Surrogate-model predictions for known or invented materials (not simulated directly)

When Li₂PdF₆ (lithium palladium fluoride) (P4₂/mnm) is calculated with ML-r2SCAN+rVV10, the estimated energy band gap is 2.5 eV.
When amorphous SiO₂/HfO₂ with a mixed-oxide dipole layer (50% Ac, 50% Pm) is calculated with ML-r2SCAN meta-GGA (remark: a learned potential made the glass; this method failed a lab check; the HfO2 is largely crystalline), the V_t shift is -0.58 V.
We ran ML-r2SCAN meta-GGA on intermetallic Hf₅MnZn₄ (P4/mmm) and found that its B_0 is 129 GPa.
We ran ML-r2SCAN meta-GGA on Ti₃Fe₂Ga₂N₃ (titanium iron gallium nitride) (P6₃22) and found that its B_0 is 182 GPa.